Estimates for ideal, clean interfaces

## Co (0001) bonded to Al-terminated Ti3AlC2 (0001)
ML-predicted r2SCAN+rVV10 results
remark: this method has passed no lab check, and failed one on pairs that react
work of separation: 3.82 J/m²

## tetragonal Mo2N (100)/trigonal Ti3O (0001) interface
ML-predicted r2SCAN+rVV10 results
work of separation: 4.83 J/m²

## hexagonal TaS2 (0001)/tetragonal Sr4P2O (101) interface
ML-predicted r2SCAN+rVV10 results
remark: this method failed a lab check: work of separation
work of separation: 1.13 J/m²

## tetragonal NbP (101)/rhombohedral RbDyO2 (0001) interface
ML-predicted r2SCAN+rVV10 results
remark: this method failed a lab check: work of separation
work of separation: 0.6 J/m²

## cubic C (100)/cubic MnS (100) interface
ML-predicted r2SCAN+rVV10 results
work of separation: 2.23 J/m²

## monoclinic Bi2In4S9 (001)/cubic ErAuSn (110) interface
ML-predicted r2SCAN+rVV10 results
work of separation: 1.7 J/m²

## cubic CoSi (100)/hexagonal ZrNi3 (10-10) interface
ML-predicted r2SCAN+rVV10 results
work of separation: 4.08 J/m²

## hexagonal TaS2 (0001)/orthorhombic InI (010) interface
ML-predicted r2SCAN+rVV10 results
remark: this method failed a lab check: work of separation
work of separation: 0.48 J/m²

## cubic Pd3Sn (100)/cubic AgCl (100) interface
ML-predicted r2SCAN+rVV10 results
remark: this method failed a lab check: work of separation
work of separation: 1.53 J/m²

## tetragonal Pt2Si (101)/cubic MgO (100) interface
ML-predicted r2SCAN+rVV10 results
remark: this method failed a lab check: work of separation
work of separation: 0.82 J/m²

## Fm-3m KCl(100) on P-3m1 Hf2N2S(0001)
ML-predicted r2SCAN+rVV10 results
work of separation: 0.35 J/m²

## cubic Ni (100)/orthorhombic Ti2Se (100) interface
ML-predicted r2SCAN+rVV10 results
work of separation: 4.29 J/m²

## cubic Co2FeAl (111)/cubic YZn (100) interface
ML-predicted r2SCAN+rVV10 results
work of separation: 3.9 J/m²

## Pm-3m SrMnO3(111) on Fm-3m K2Se(111)
ML-predicted r2SCAN+rVV10 results
work of separation: 0.96 J/m²

## tetragonal Sn (100)/monoclinic MoO2 (010) interface
ML-predicted r2SCAN+rVV10 results
work of separation: 0.79 J/m²

## cubic TiN (100)/trigonal Ta2C (01-11) interface
ML-predicted r2SCAN+rVV10 results
work of separation: 2.78 J/m²

## Au (111) bonded to N-terminated Ta2N (0001)
ML-predicted r2SCAN+rVV10 results
remark: this method has passed no lab check, and failed one on pairs that react
work of separation: 1.33 J/m²

## orthorhombic Cu3Ge (100)/hexagonal AlTi4N3 (0001) interface
ML-predicted r2SCAN+rVV10 results
work of separation: 4.12 J/m²

## tetragonal MnPt (110)/orthorhombic BiTi8O7 (010) interface
ML-predicted r2SCAN+rVV10 results
work of separation: 2.43 J/m²

## Nb (110) bonded to Li3PO4 (110)
ML-predicted r2SCAN+rVV10 results
remark: this method failed a lab check: a work of adhesion's change between two substrates
work of separation: 0.72 J/m²

## trigonal Sb2Te (0001)/monoclinic In2Ge2O7 (010) interface
ML-predicted r2SCAN+rVV10 results
remark: this method failed a lab check: work of separation
work of separation: 0.59 J/m²

## P-4m2 AlGaAs2(100) [zincblende (110)] on I4/mmm Th2N2Te(101)
ML-predicted r2SCAN+rVV10 results
work of separation: 0.77 J/m²

## tetragonal Pt2Si (112)/tetragonal Mo5Si3 (110) interface
ML-predicted r2SCAN+rVV10 results
work of separation: 3.46 J/m²

## tetragonal NbRu (110)/cubic PbSe (100) interface
ML-predicted r2SCAN+rVV10 results
remark: this method failed a lab check: work of separation
work of separation: 2.23 J/m²

## cubic CeO2 (111)/tetragonal Na4OI2 (001) interface
ML-predicted r2SCAN+rVV10 results
work of separation: 0.28 J/m²

## hexagonal YSi2 (10-10)/orthorhombic Bi2SiO5 (100) interface
ML-predicted r2SCAN+rVV10 results
remark: this method failed a lab check: work of separation
work of separation: 1.86 J/m²

## P6/mmm LaZn5(10-10) on Pbam Pb3O4(100)
ML-predicted r2SCAN+rVV10 results
remark: this method failed a lab check: work of separation
work of separation: 3.43 J/m²

## cubic TbZn (100)/cubic ZnAl2O4 (100) interface
ML-predicted r2SCAN+rVV10 results
remark: this method failed a lab check: work of separation
work of separation: 3.51 J/m²

## Al (001) bonded to Ti-terminated Ti2AlN (0001)
ML-predicted r2SCAN+rVV10 results
remark: this method has passed no lab check, and failed one on pairs that react
work of separation: 4.11 J/m²

## orthorhombic Cr3C (010)/tetragonal Cu2ZnGeSe4 (101) interface
ML-predicted r2SCAN+rVV10 results
remark: this method failed a lab check: work of separation
work of separation: 3.6 J/m²

## trigonal CaMg2Sb2 (0001)/cubic Li2Te (111) interface
ML-predicted r2SCAN+rVV10 results
work of separation: 0.96 J/m²

## orthorhombic RuAs2 (010)/rhombohedral B6O (0001) interface
ML-predicted r2SCAN+rVV10 results
work of separation: 2.68 J/m²